Estimates, from a fitted model

For each compound: ML-estimated volume per atom [Å³]; ML-estimated Debye temperature θ_D [K]; ML-estimated highest phonon frequency ω_max [cm-1]
CoAsAu | 14.88 242 260
FeTl2SnS4 | 25.5 175 359
Rb2ReH9 | 13.66 204 2013
P2H3ClO3 | 13.90 253 2749
Sb3BrO4 | 19.15 215 648
Y8Ti2Se5O11 | 16.65 372 615
Gd12Ni5Bi | 25.6 186 177
Ba2Ag5Ge4 | 22.3 233 192
Ca3GaP3 | 23.2 381 359
Sn3AsClO4 (P213) | 19.13 233 734
Yb2Ag3C2 | 16.61 219 703
TeH12C4Se2F4 | 11.81 206 2853
H2Rh6Br2IF | 16.14 213 1076
K2FeGe3S1.2Se6.8 | 27.6 182 370
Cs(AsS2)2 | 28.0 168 420
CdAg2SiSe4 | 25.0 184 425